SrSb3O13P3 [P2_1/m] was studied in ML-r²SCAN, where its hole effective mass equals 1.94 m_0.

RbHg2O2 [C2/m] was studied in ML-r²SCAN, where its hole effective mass equals 1.92 m_0.

Within ML-r²SCAN+rVV10, C19H16N2O2S [P-1] is found to have a hole effective mass of 10.0 m_0.

Within ML-r²SCAN+rVV10, InAg2SbTe4 [I-42m] is found to have a hole effective mass of 0.46 m_0.

MnTiSrBaO6 [I4_1md] was studied in ML-r²SCAN+U, where its hole effective mass equals 1.57 m_0.

Rb2Ca3F8 [P2/m] was studied in ML-r²SCAN, where its hole effective mass equals 13.3 m_0.

Al2MgSe4 [P-3m1] was studied in ML-r²SCAN+rVV10, where its hole effective mass equals 2.03 m_0.

Within ML-r²SCAN, Ag2CdSiSe2S2 [Pm] is found to have a hole effective mass of 0.83 m_0.

Within ML-r²SCAN, C13H20Br2O5 [P1] is found to have a hole effective mass of 12.0 m_0.

Within ML-r²SCAN+rVV10, Bi4GaAcNa6Te12 [C2/m] is found to have a hole effective mass of 0.66 m_0.

thallic bromide (TlBr3) [C2/m] was studied in ML-r²SCAN+rVV10, where its hole effective mass equals 2.26 m_0.

Within ML-r²SCAN, RuLiClF4 [C2/m] is found to have a hole effective mass of 10.3 m_0.